A fitted model's guesses (not first-principles results).

an ML model of a dielectric-dependent hybrid + spin-orbit coupling run on BaSnO3/Ba0.5Sr0.5TiO3 on SrTiO3(001) (remark: this method failed a lab check) finished: valence band offset E_v(BaSnO3) − E_v(Ba0.5Sr0.5TiO3) = -0.9 eV
an ML model of a dielectric-dependent hybrid + spin-orbit coupling run on PbSn0.25Zr0.75O3/KTaO3 interface (substrate: NdScO3(001)) (remark: this method failed a lab check) finished: valence band offset E_v(PbZr0.75Sn0.25O3) − E_v(KTaO3) = 0.8 eV
an ML model of a dielectric-dependent hybrid + spin-orbit coupling run on KSbO3/Ca0.5Ba0.5SnO3 interface (substrate: Ba0.5Sr0.5Zr0.25Ti0.75O3(001)) (remark: this method failed a lab check) finished: valence band offset E_v(KSbO3) − E_v(Ba0.5Ca0.5SnO3) = 0.3 eV
an ML model of a dielectric-dependent hybrid + spin-orbit coupling run on β-Al0.75In0.5Ga0.75O3/β-Ga2O3 interface (substrate: β-Al1.25In0.5Ga0.25O3(001)) (remark: this method failed a lab check) finished: valence band offset E_v(β-Al0.75In0.5Ga0.75O3) − E_v(β-Ga2O3) = 0.1 eV
an ML model of a dielectric-dependent hybrid + spin-orbit coupling run on β-Al0.5In0.25Ga1.25O3/β-Ga1.25Al0.75O3 interface (substrate: β-Al1.25In0.25Ga0.5O3(001)) (remark: this method failed a lab check) finished: valence band offset E_v(β-Al0.5In0.25Ga1.25O3) − E_v(β-Al0.75Ga1.25O3) = 0.1 eV
an ML model of a dielectric-dependent hybrid + spin-orbit coupling run on Bi0.5La0.5ScO3/PbTi0.5Hf0.5O3 interface (substrate: SrSnO3(001)) (remark: this method failed a lab check) finished: valence band offset E_v(La0.5Bi0.5ScO3) − E_v(PbHf0.5Ti0.5O3) = -0.1 eV
an ML model of a dielectric-dependent hybrid + spin-orbit coupling run on PbSnO3/LaScO3 interface (substrate: K0.5Na0.5TaO3(001)) (remark: this method failed a lab check) finished: valence band offset E_v(PbSnO3) − E_v(LaScO3) = 0.5 eV
an ML model of a dielectric-dependent hybrid + spin-orbit coupling run on AgNbO3/La0.5Y0.5Ga0.5Sc0.5O3 interface (substrate: NaTa0.75Nb0.25O3(001)) (remark: this method failed a lab check) finished: valence band offset E_v(AgNbO3) − E_v(La0.5Y0.5Ga0.5Sc0.5O3) = 1.1 eV
an ML model of a dielectric-dependent hybrid + spin-orbit coupling run on LaSc0.25Al0.75O3/SrHfO3 interface (substrate: KTaO3(001)) (remark: this method failed a lab check) finished: valence band offset E_v(LaAl0.75Sc0.25O3) − E_v(SrHfO3) = 0.5 eV
an ML model of a dielectric-dependent hybrid + spin-orbit coupling run on CaSnO3/Sr0.5Ba0.5TiO3 interface (substrate: Ba0.5Sr0.5HfO3(001)) (remark: this method failed a lab check) finished: valence band offset E_v(CaSnO3) − E_v(Ba0.5Sr0.5TiO3) = -1.0 eV
an ML model of a dielectric-dependent hybrid + spin-orbit coupling run on BaGe0.75Hf0.25O3/SrTi0.75Sn0.25O3 interface (substrate: SrSnO3(001)) (remark: this method failed a lab check) finished: valence band offset E_v(BaHf0.25Ge0.75O3) − E_v(SrSn0.25Ti0.75O3) = 0.0 eV
an ML model of a dielectric-dependent hybrid + spin-orbit coupling run on β-Ga2O3/β-AlGaO3 interface (substrate: β-AlIn0.25Ga0.75O3(001)) (remark: this method failed a lab check) finished: valence band offset E_v(β-Ga2O3) − E_v(β-AlGaO3) = 0.1 eV
an ML model of a dielectric-dependent hybrid + spin-orbit coupling run on K0.5Na0.5Ta0.5Nb0.5O3/Pb0.5Ba0.5SnO3 interface (substrate: PbTiO3(001)) (remark: this method failed a lab check) finished: valence band offset E_v(K0.5Na0.5Ta0.5Nb0.5O3) − E_v(Ba0.5Pb0.5SnO3) = -0.3 eV
an ML model of a dielectric-dependent hybrid + spin-orbit coupling run on Ca0.5Pb0.5TiO3/AgNbO3 on Ba0.5Ca0.5HfO3(001) (remark: this method failed a lab check) finished: valence band offset E_v(Ca0.5Pb0.5TiO3) − E_v(AgNbO3) = 0.3 eV
an ML model of a dielectric-dependent hybrid + spin-orbit coupling run on β-Al1.5In0.5O3/β-Al0.5Ga1.5O3 on β-Ga2O3(010) (remark: this method failed a lab check) finished: valence band offset E_v(β-Al1.5In0.5O3) − E_v(β-Al0.5Ga1.5O3) = -0.3 eV
an ML model of a dielectric-dependent hybrid + spin-orbit coupling run on BiGaO3/PbTiO3 on K0.5Na0.5Ta0.75Nb0.25O3(001) (remark: this method failed a lab check) finished: valence band offset E_v(BiGaO3) − E_v(PbTiO3) = -0.2 eV
an ML model of a dielectric-dependent hybrid + spin-orbit coupling run on LaScO3/KTaO3 on Sr0.5Pb0.5Sn0.5Ti0.5O3(001) (remark: this method failed a lab check) finished: valence band offset E_v(LaScO3) − E_v(KTaO3) = 0.1 eV
an ML model of a dielectric-dependent hybrid + spin-orbit coupling run on Pb0.5Ba0.5HfO3/KTaO3 interface (substrate: Ba0.5Pb0.5SnO3(001)) (remark: this method failed a lab check) finished: valence band offset E_v(Ba0.5Pb0.5HfO3) − E_v(KTaO3) = 0.4 eV
an ML model of a dielectric-dependent hybrid + spin-orbit coupling run on Sr0.5Pb0.5HfO3/Ba0.5Sr0.5Zr0.25Ti0.75O3 on SrTiO3(001) (remark: this method failed a lab check) finished: valence band offset E_v(Sr0.5Pb0.5HfO3) − E_v(Ba0.5Sr0.5Zr0.25Ti0.75O3) = 0.9 eV
an ML model of a dielectric-dependent hybrid + spin-orbit coupling run on β-Ga2O3/β-AlGa0.75In0.25O3 interface (substrate: β-AlIn0.5Ga0.5O3(010)) (remark: this method failed a lab check) finished: valence band offset E_v(β-Ga2O3) − E_v(β-AlIn0.25Ga0.75O3) = 0.1 eV
an ML model of a dielectric-dependent hybrid + spin-orbit coupling run on AgNbO3/KSb0.25Nb0.75O3 interface (substrate: Sr0.5Pb0.5ZrO3(001)) (remark: this method failed a lab check) finished: valence band offset E_v(AgNbO3) − E_v(KNb0.75Sb0.25O3) = 0.7 eV
an ML model of a dielectric-dependent hybrid + spin-orbit coupling run on β-Al1.25In0.5Ga0.25O3/β-Ga1.25Al0.75O3 interface (substrate: β-Al1.5In0.5O3(001)) (remark: this method failed a lab check) finished: valence band offset E_v(β-Al1.25In0.5Ga0.25O3) − E_v(β-Al0.75Ga1.25O3) = -0.1 eV
an ML model of a dielectric-dependent hybrid + spin-orbit coupling run on NaNbO3/SrSn0.75Zr0.25O3 interface (substrate: La0.5Y0.5Al0.25Lu0.75O3(001)) (remark: this method failed a lab check) finished: valence band offset E_v(NaNbO3) − E_v(SrZr0.25Sn0.75O3) = 0.7 eV
an ML model of a dielectric-dependent hybrid + spin-orbit coupling run on SrTi0.25Hf0.75O3/LaSc0.5Al0.5O3 interface (substrate: KNbO3(001)) (remark: this method failed a lab check) finished: valence band offset E_v(SrHf0.75Ti0.25O3) − E_v(LaAl0.5Sc0.5O3) = -0.2 eV
an ML model of a dielectric-dependent hybrid + spin-orbit coupling run on BiInO3/Sr0.5Ba0.5TiO3 interface (substrate: SrTiO3(001)) (remark: this method failed a lab check) finished: valence band offset E_v(BiInO3) − E_v(Ba0.5Sr0.5TiO3) = 0.6 eV
an ML model of a dielectric-dependent hybrid + spin-orbit coupling run on AgNbO3/LaSc0.25Al0.75O3 interface (substrate: NdGaO3(001)) (remark: this method failed a lab check) finished: valence band offset E_v(AgNbO3) − E_v(LaAl0.75Sc0.25O3) = 1.0 eV
an ML model of a dielectric-dependent hybrid + spin-orbit coupling run on β-AlGaO3/β-Ga2O3 interface (substrate: β-Al0.75In0.25GaO3(010)) (remark: this method failed a lab check) finished: valence band offset E_v(β-AlGaO3) − E_v(β-Ga2O3) = 0.0 eV
an ML model of a dielectric-dependent hybrid + spin-orbit coupling run on β-In0.5Al0.5GaO3/β-Ga0.5Al1.5O3 interface (substrate: β-Al0.75Ga1.25O3(−201)) (remark: this method failed a lab check) finished: valence band offset E_v(β-Al0.5In0.5GaO3) − E_v(β-Al1.5Ga0.5O3) = 0.9 eV
an ML model of a dielectric-dependent hybrid + spin-orbit coupling run on β-Ga0.75Al1.25O3/β-Ga1.5Al0.5O3 interface (substrate: β-Al0.75Ga1.25O3(010)) (remark: this method failed a lab check) finished: valence band offset E_v(β-Al1.25Ga0.75O3) − E_v(β-Al0.5Ga1.5O3) = -0.1 eV
an ML model of a dielectric-dependent hybrid + spin-orbit coupling run on β-Al0.5In0.25Ga1.25O3/β-Ga0.5Al1.5O3 interface (substrate: β-Ga2O3(001)) (remark: this method failed a lab check) finished: valence band offset E_v(β-Al0.5In0.25Ga1.25O3) − E_v(β-Al1.5Ga0.5O3) = 0.3 eV
an ML model of a dielectric-dependent hybrid + spin-orbit coupling run on Pb0.5Ba0.5HfO3/LaScO3 interface (substrate: LaScO3(001)) (remark: this method failed a lab check) finished: valence band offset E_v(Ba0.5Pb0.5HfO3) − E_v(LaScO3) = 0.5 eV
an ML model of a dielectric-dependent hybrid + spin-orbit coupling run on PbSnO3/BaTiO3 on LaScO3(001) (remark: this method failed a lab check) finished: valence band offset E_v(PbSnO3) − E_v(BaTiO3) = 0.2 eV